ML estimates for real and hypothetical materials (not calculations):

ML-r²SCAN on a learned potential's paths run on As4Ru5 [I4/m], migration of the Ru interstitial, path: the easiest finished: activation energy for migration = 0.8 eV
ML-r²SCAN on a learned potential's paths run on GaAl3 [I4/mmm], Al migration by the vacancy mechanism, path: the easiest finished: activation energy for migration = 0.7 eV
ML-r²SCAN on a learned potential's paths run on CaTiGeO5 [P-1], Ca migration by the interstitial mechanism, charge: 2, path: the easiest finished: activation energy for migration = 0.8 eV
ML-HSE06 on a learned potential's paths run on BaFe2O5Y [Pmma], Fe vacancy migration, ion charge: 3, path: the easiest finished: activation energy for migration = 1.5 eV